(111) KCuTiSe3 surface in P1, #1; ML-r2SCAN; surface formation energy 0.26 J/m2
amorphous Ti68Sc22Si10 oxide; ML-HSE06 (remark: a learned potential made the glass); predicted Eg including tail states 4.05 eV
Sc2SiO5 in I41/amd, #141; ML-HSE06; optical dielectric constant 3.44
single-layer WSSe (Se side down) in contact with Tl (0001); ML-r2SCAN+rVV10; unrelaxed work of adhesion 0.41 J/m2
monolayer HfSe2 on TiS2; ML-r2SCAN+rVV10; unrelaxed work of adhesion 0.24 J/m2
Sn6As7P in C2, #5, at T = 300 K; ML-r2SCAN; phonon thermal conductivity of the isotopically pure crystal 7.5 W/(m K)
AlGaAs (Al fraction 0.0625)/Hg0.125Zn0.875S0.125Se0.875 heterostructure, coherently strained to (110)-oriented InP; ML-HSE06 + spin-orbit coupling (remark: this method failed a lab check); band offset VBM(Al0.0625Ga0.9375As) − VBM(Hg0.125Zn0.875S0.125Se0.875) 0.80 eV
Ba2TiS4 in Pnma, interstitial Li, in the growth that favours it most; ML-r2SCAN+rVV10 with HSE06 band edges (remark: further charges may be stable); formation energy ΔEf with the Fermi level at the center of the bandgap 0.13 eV
Ta-Si-O-N glass (cation ratio Ta:Si = 56:44, N/(N+O) = 0.2); ML-r2SCAN (remark: a learned potential made the glass); ΔE_form -2.48 eV/atom
Zn4Sn3P12Rh4PbO48 in Cc, #9; ML-r2SCAN+U; hole effective mass 14.3 m₀
IrCu/ZrO2 gate stack; ML-r2SCAN (remark: a learned potential made the glass); unrelaxed W_sep 1.68 J/m2
(01-18) Ho6WN6F6 surface in R-3, #148; ML-r2SCAN; surface formation energy 1.10 J/m2
BaAl2Sn2Pd7 in P-43n; ML-r2SCAN; predicted bandgap 0.00 eV
(210) BaY3Pt2Pb2 surface in Pnma, #62; ML-PBEsol; workfunction 3.32 eV
PrLu3Te2O12 in P-1, #2; ML-r2SCANh (remark: without LO-TO splitting); highest phonon wavenumber at q = 0 (without LO–TO splitting) 783 cm⁻¹
CsMnAsS4 in I-4, (100) surface; ML-r2SCAN+rVV10; E_vac − E_VBM 5.39 eV
Ta2Pd9S in P4/mmm, #123; ML-r2SCAN; ωp 2.50 eV
YHgF5 in C2/c; ML-r2SCAN (remark: without LO-TO splitting); highest phonon wavenumber at q = 0 (without LO–TO splitting) 498 cm⁻¹
amorphous Ti0.8Er0.2O1.63N0.18 on 4H-SiC; ML-r2SCAN with hybrid band edges (remark: a learned potential made the glass; this method failed a lab check; 4f levels left out); conduction band offset (CBO, Ti0.8Er0.2O1.63N0.18 minus 4H-SiC) -0.60 eV
HfZrSi4O12 in C2, #5; ML-HSE06; predicted bandgap 6.79 eV
(11-20) AgCo4Ga3 surface in R-3m, #166; ML-r2SCAN; *NH3 adsorption energy ΔE from r2SCAN -0.88 eV
β-Al1.25In0.25Ga0.5O3/β-Lu0.25In0.25Sc1.5O3 on β-Al0.25Ga1.75O3(010); an ML model of a dielectric-dependent hybrid + spin-orbit coupling (remark: this method failed a lab check); band offset CBM(β-Lu0.25In0.25Sc1.5O3) − CBM(β-Al1.25In0.25Ga0.5O3) 0.68 eV
KAl3As2Te2 in I-4m2, (001) surface; ML-r2SCAN+rVV10; E_vac − E_VBM 1.97 eV
NbTe2 (20-1) on triclinic HfZrO4 (001) [baddeleyite (001)]; ML-r2SCAN+rVV10 (remark: this method failed a lab check); work of separation (WoS) 0.41 J/m2